Surrogate-model predictions

| formula | space group | case | theory | remark | result |
|---|---|---|---|---|---|
| 2H-MoS2 | P63/mmc | first-neighbour pair formed by a single Fe atom replacing Mo and the F-on-S substitution | estimated HSE06 | - | binding energy (positive if they attract) (F_S(+1) + Fe_Mo(0) → F_S–Fe_Mo(+1)) 0.06 eV |
| 2H-WSe2 | - | Ca atom occupying a W site paired with Re on the W site | ML-predicted HSE06 | - | fixed-charge binding energy (q = 0) 0.7 eV |
| rutile GeO2 | - | first-neighbour pair formed by La occupying one Ge site and Cu at an interstitial site | estimated HSE06 | shallow levels aren't counted | thermodynamic +2/+1 level above the valence band 0.55 eV |
| α-Al2O3 | - | S on O's site next to interstitial O | ML-estimated HSE06 | - | binding energy for S_O(0) + O_i(0) → S_O–O_i(0) 0.92 eV |
| fluorite CeO2 | - | Ag on Ce's site next to Si on Ce's site | estimated HSE06 | shallow levels aren't counted | E(+2/+1) − E_VBM 0.43 eV |
| bixbyite In2O3 | Ia-3 | V_O defect with Na at an interstitial site as its nearest neighbour | surrogate HSE06 | shallow levels aren't counted | +3/+2 thermodynamic level below the CBM 0.37 eV |
| hafnon, HfSiO4 | - | one Zr atom in place of a host Hf atom directly beside the Na interstitial | surrogate HSE06 | shallow levels aren't counted | ε(-1/-2) referenced to the valence band edge 6.6 eV |
| 4H-SiC | - | complex of a single Ag atom replacing Si and one C atom in an interstitial position at nearest-neighbour separation | ML-HSE06 | shallow levels aren't counted | E(-1/-2) − E_VBM 2.51 eV |